Estimated by a model fitted to DFT

crystal  symmetry  case  theory  remark  result
wurtzite GaN  P63mc  Cd on Ga's site next to interstitial N  ML-estimated HSE06  -  binding energy, neutral complex from neutral partners 2.36 eV
monoclinic HfO2  P21/c  tin atom occupying a hafnium site beside beryllium substituting for hafnium  surrogate HSE06  -  pair binding energy (Be_Hf(-2) + Sn_Hf(0) → Be_Hf–Sn_Hf(-2)) 0.24 eV
zinc-blende InP  -  Be substituting for In as a nearest neighbour of Ta occupying one In site  ML-estimated HSE06  -  neutral complex dissociation energy 1.51 eV
4H-SiC  P63mc  1NN complex of Mg occupying one Si site with the As_Si substitutional defect  ML-estimated HSE06  -  complex binding energy for total charge 0 0.55 eV
HfZrO4  Pc  nearest-neighbour configuration of one C atom in place of a host O atom and P at a site normally held by Hf, an ordered alloy  surrogate HSE06  shallow levels aren't counted  -1/-3 thermodynamic level (from VBM) 4.89 eV
theta-Al2O3  -  Zn on Al's site next to a vacancy of Al  surrogate HSE06  -  binding energy for Zn_Al(-1) + v_Al(-3) → Zn_Al–v_Al(-4) -1.31 eV
rutile TiO2  -  S_O substitutional defect next to the Ca_Ti substitutional defect  surrogate HSE06  shallow levels aren't counted  distance of the +2/0 level below the conduction band 1.92 eV
rhombohedral LaAlO3  R-3c  Ga_Al-Ni_i complex  estimated HSE06  -  pair binding energy at total charge 0 0.17 eV
zinc-blende CdTe  -  Si_Cd-V_Cd pair [0]  ML-HSE06  -  hopping barrier for long-range diffusion 2.06 eV
silicon  -  nearest-neighbour pair of the Si interstitial and Pt on the Si sublattice  ML-HSE06  -  binding energy of the pair in charge state +1 2.32 eV
wurtzite ZnO  -  vacant O site paired with a Zn interstitial  surrogate HSE06  -  energy gain upon v_O(0) + Zn_i(+2) → v_O–Zn_i(+2) 0.85 eV
α-quartz SiO2  -  Mg_Si-Cu_i pair  surrogate HSE06  shallow levels aren't counted  0/-1 level relative to the VBM 2.83 eV
β-Ga2O3  -  first-neighbour pair formed by the O_Ga substitutional defect and Ga at an interstitial site  surrogate HSE06  -  stabilization energy of the pair in O_Ga(0) + Ga_i(+3) → O_Ga–Ga_i(+3) 2.23 eV
Si2N2O  Cmc21  Fe migration by the interstitial mechanism, orthorhombic, charge +3  estimated r2SCAN  -  hopping barrier for long-range diffusion 0.69 eV
wurtzite AlN  -  aluminum replacing a nitrogen atom paired with a germanium atom occupying an aluminum site  ML-estimated HSE06  shallow levels aren't counted  location of ε(+5/+3) above the valence band edge 1.22 eV
diamond (C)  -  complex of substitutional phosphorus on the carbon sublattice and interstitial cobalt  surrogate HSE06  shallow levels aren't counted  0/-1 charge-state transition energy above the VBM 5.11 eV
monoclinic ZrO2  P21/c  F occupying one O site paired with an interstitial C atom at nearest-neighbour distance  ML-estimated HSE06  shallow levels aren't counted  position of the +5/+2 level above the VBM 2.59 eV
bixbyite In2O3  -  complex of As on the O site and a Mg_In substitution  surrogate HSE06  -  energy released by the reaction As_O(+5) + Mg_In(-1) → As_O–Mg_In(+4) 3.08 eV